Estimates for ideal, clean interfaces

ML-estimated r²SCAN+rVV10 gives Fe₂B(001) on MoGe₂(101) a work of separation of 3.75 J m⁻².
ML-estimated r²SCAN+rVV10 predicts that CaZrO₃(010) on Ba₂PdF₆(100) has a work of separation of 1.48 J m⁻².
ML-estimated r²SCAN+rVV10 predicts that LaZn(110) on Cu₃Ge(100) has a work of separation of 2.32 J m⁻².
ML-estimated r²SCAN+rVV10 predicts that KNbO₃(010) on Se(101̄0) has a work of separation of 0.29 J m⁻².
ML-estimated r²SCAN+rVV10 predicts that Cu₂ZnGeTe₄(001) on SrO(100) has a work of separation of 0.9 J m⁻².
ML-estimated r²SCAN+rVV10 gives P63/mcm Ta5N6(0001) on Fm-3m RbCl(110) (remark: this method failed a lab check: work of separation) a work of separation of 0.87 J m⁻².
ML-estimated r²SCAN+rVV10 gives PdAs₂(110) on Ag₃PO₄(110) (remark: this method failed a lab check: work of separation) a work of separation of 1.27 J m⁻².
ML-estimated r²SCAN+rVV10 predicts that SrSe(100) on WS₂(0001) has a work of separation of 0.31 J m⁻².